These calculated values have been blurred a little, so none is exact.

Applied to Nb-doped Ti at 600 K, approximate DFT (r2SCAN) gives the grain-boundary segregation free energy ΔG_seg as -0.3 eV.
If you need the energy of the highest saddle point for an impurity jump for vacancy-mediated F diffusion on the O sublattice in monoclinic HfO2 (P2_1/c, charge state +3) (remark: The guest and the vacancy have formal charges of one sign, so they may repel, and be kept together only by the definition), approximate DFT (r2SCAN) gives 1.0 eV.
This section concerns As for Si in the film (site 1, with 1 Ti and 3 Si as neighbours) at a contact of amorphous Ti0.50Si0.50 on Si, sample 4, whose ΔSBH for electrons in approximate HSE06 + SOC is -0.09 eV.
In the case of Al on Hf's site next to F on O's site in HfO2 (Pca21), the E_b (neutral pair from neutral constituents, positive means attraction) from approximate hybrid DFT (HSE06) is about 5.5 eV.
